formula; symmetry; case; theory; remark; result
a-Ge13As40Se47 (at.%); -; -; ML-HSE06; a learned potential made the glass; predicted E_gap (excl. tail states) 2.06 eV
H2Zn; No. 223; -; ML-HSE06; -; predicted band-gap energy 2.95 eV
VMnF7; No. 12; -; ML-r2SCAN+U+rVV10; -; m_h 5.8 m_0
Pd3Zr (30-31) surface; No. 194; -; ML-r2SCAN; -; electron work function 4.44 eV
Zn4Ca3Ge4; No. 71; -; ML-r2SCAN; -; predicted band-gap energy 0.00 eV
a-(MgO)0.901(P2O5)0.099; -; -; ML-r2SCAN+rVV10; a learned potential made the glass; modulus of elasticity in tension 112 GPa
Lu5H10Br3F2; R-3m; -; ML-r2SCAN+rVV10; -; m_h 0.43 m_0
SnY2B6; No. 55; (Sn_Y + Y_Sn) defect complex, charge: 0; ML-r2SCAN; -; energy required to interchange two atoms on nearby lattice sites 3.79 eV
Al2HfO5; Pmmn; -; ML-HSE06; -; predicted band-gap energy 5.77 eV
NiSi(111)/Cu2ZnSiS4(010) Schottky contact; -; -; ML-r2SCAN+rVV10 with HSE06 band edges; this method failed a lab check; n-SBH 1.45 eV
Fm-3m Al(100) on Pm-3m Ca3PN(100), fit 3; -; -; ML-r2SCAN+rVV10 with HSE06 band edges; this method failed a lab check; n-SBH 1.07 eV
InCu2BS4; No. 82; sulfur antisite on the indium site; ML-HSE06; further charges may be stable; (0/-1) level relative to the valence band maximum 0.75 eV
SrLaScTe4; Pnma; temperature: 300; ML-r2SCAN; -; isotropic average of the lattice thermal conductivity tensor at 300 K without isotopic disorder (phonon Boltzmann equation, r2SCAN meta-GGA) 1.08 W m⁻¹ K⁻¹
interface of InAlN (In fraction 0.125) with AlGaN (Al fraction 0.125), (10−10) orientation, at the in-plane lattice constant of Mg0.25Zn0.75O; -; -; ML-HSE06 with spin–orbit coupling; this method failed a lab check; CBO (second layer − the first layer) -0.43 eV
In7Ba2Ge; No. 115; -; ML-r2SCAN; -; enthalpy of formation -0.45 eV per atom
Cr2Ce18N9Cl17; No. 12; -; ML-r2SCAN, quasi-harmonic to first order; -; mean linear thermal expansion coefficient at 300 K from r2SCAN 13.6 10⁻⁶/K
GaIn3S6 (10-11) surface; No. 148; from the bulk band edges; ML-HSE06; -; ionization potential 7.05 eV
Tl-doped Al at 800 K; -; -; ML-r2SCAN; -; GB segregation free energy -0.74 eV
hexagonal BN(0001) deposited on ferroelectric orthorhombic ZrO2(210); -; -; ML-r2SCAN+rVV10 with HSE06 band edges; -; VBO (film − the substrate) 0.77 eV
AlZnAgF6; No. 146; -; ML-r2SCAN+rVV10, averaged at 300 K; -; average hole effective mass 13.0 m_0
CaMgMn5B2O10; P-1; -; ML-HSE06; -; ε_∞ 3.44
NbAs2(001)/SrSiN2(01-12) (R-3m), coincidence cell 4; -; -; ML-r2SCAN+rVV10; this method failed a lab check; work of separation per unit area 1.48 J/m²
TaS2 on 6H-SiC(000-1); -; -; ML-r2SCAN with HSE06 band edges; this method failed a lab check; n-SBH 1.09 eV
Mo(110)/ZnCl2(110); -; -; ML-r2SCAN+rVV10; this method failed a lab check; work of separation per unit area 1.37 J/m²